ML estimates for known or invented materials:

Compound, Space group, System, Theory, Remark, Result
Mo3Si on GaSb(001), -, -, ML-r²SCAN, -, interface energy 1.5 J/m²
TiAl(101) on YPO4(100) (zircon structure), -, -, ML-r2SCAN+rVV10, this method failed a lab check, work of separation 0.9 J/m²
monolayer SnSe on HfSiS, -, -, ML-r2SCAN+rVV10 with HSE06 band edges, this method failed a lab check, electron barrier 1.3 eV
non-crystalline (B₂O₃)₀.₄(SiO₂)₀.₄₆₂(Y₂O₃)₀.₁₃₈, -, -, ML-r2SCAN+rVV10, a learned potential made the glass, density 2.8 g/cm³
trigonal Cs₃GdSb₂O₆, "P-3m1, #164", -, ML-r²SCAN, without LO-TO splitting, highest zone-center phonon frequency 729 cm⁻¹
amorphous P36Nb34Hf30 oxide, -, -, ML-r²SCAN, a learned potential made the glass, static dielectric constant 12
trigonal RbLiGa₂Cl₈, "P-3, #147", -, ML-r2SCAN+rVV10, -, hole mass 6 m_e
PtBi₂–ZnO(0001) interface, -, -, ML-r2SCAN with HSE06 band edges, this method failed a lab check, electron barrier -0.5 eV
PdTe–BP(001) interface, -, -, ML-r2SCAN with HSE06 band edges, this method failed a lab check, electron barrier 1.3 eV
C5H6N2OS, P21/c, -, ML-r²SCAN, -, hole mass 6 m_e
(10-10)-oriented trigonal Nb₆AlZn₉Ge₂ surface, "P-3, #147", -, ML-r²SCAN, -, work function 4.4 eV
NiAl(110)/Si-terminated La₂SiO₅(010) interface, -, -, ML-r2SCAN+rVV10, this method failed a lab check, work of separation 0.9 J/m²
crystalline Mo3Ti on amorphous Al2O3 with 7 O/nm² between them, -, -, ML-r²SCAN, a learned potential made the glass, unrelaxed work of separation 1.8 J/m²
non-crystalline (Ta₂O₅)₀.₆(Al₂O₃)₀.₂₁₈(BaO)₀.₁₈₂, -, -, ML-r2SCAN+rVV10, a learned potential made the glass, formation energy -3.1 eV/atom
"Ga₀.₅₆₂₅Al₀.₄₃₇₅Sb/AlSb interface, strained to GaSb (110)", -, -, ML-HSE06 + SOC, this method failed a lab check, electron barrier from the first layer into the second 0.1 eV
monoclinic Bi₄SnS₇, "P2₁/m, #11", -, ML-HSE06, -, predicted band gap 1.3 eV
Sn(101)/monolayer PtSe₂ junction, -, -, ML-r2SCAN+rVV10, -, unrelaxed work of separation 0.5 J/m²
orthorhombic SrNi₃Si₂, "Imma, #74", -, ML-r²SCAN, -, plasma frequency 3.6 eV
MgSnHgAs4Se, P-1, -, ML-r²SCAN, -, electronic permittivity by r2SCAN 12
non-crystalline As₅₇Te₃₇S₆ (at.%), -, -, ML-HSE06, a learned potential made the glass, predicted gap without tail states 1.5 eV
monoclinic Mg₄O₂SCl₂, "C2/m, #12", -, ML-r2SCAN+rVV10, -, mean electron effective mass 0.4 electron masses
"Ga₀.₃₇₅In₀.₆₂₅As/In₀.₆₂₅Ga₀.₃₇₅As₀.₉₃₇₅P₀.₀₆₂₅ interface, strained to InP (001)", -, -, ML-HSE06 + SOC, this method failed a lab check, hole barrier from the first layer into the second 0.0 eV
Rh(001) on Nb2C(01−11) (anti-CdI2 structure), -, -, ML-r2SCAN+rVV10, this method failed a lab check, work of separation 5.0 J/m²
orthorhombic FrNaTe, "Pnma, #62", native tellurium interstitial (Teᵢ), ML-HSE06, further charges may be stable, transition level above valence band (+1/0) 0.4 eV
NbTiIr6, P-6m2, -, ML-r²SCAN, -, shear modulus 186 GPa
MoRe on amorphous HfO2, -, -, ML-r²SCAN, a learned potential made the glass, unrelaxed work of separation 2.8 J/m²
Ba10Sm2Pt3O19, P2/c, -, ML-r²SCAN, -, electronic permittivity by r2SCAN 4.5
(010)-oriented monoclinic Si₃BP₅ surface, "Cm, #8", from the bulk band edges, ML-HSE06, -, ionization potential 5.5 eV
orthorhombic Ca₄MnNbV₄O₁₄, "Fmm2, #42", -, ML-r2SCAN+U, -, mean electron effective mass 4 electron masses
monoclinic Nb₂WMo₂O₁₄, "C2/m, #12", -, ML-HSE06, -, predicted band gap 2.8 eV
"Al₀.₁₂₅Ga₀.₈₇₅As₀.₅₆₂₅Sb₀.₄₃₇₅/In₀.₈₇₅Al₀.₁₂₅As₀.₇₅Sb₀.₂₅ interface, strained to AlP (001)", -, -, ML-HSE06 + SOC, this method failed a lab check, electron barrier from the first layer into the second -0.7 eV
cubic SrTl(100)/rhombohedral Al₂O₃(0001) interface, -, -, ML-r2SCAN+rVV10 with HSE06 band edges, this method failed a lab check, electron barrier 2.9 eV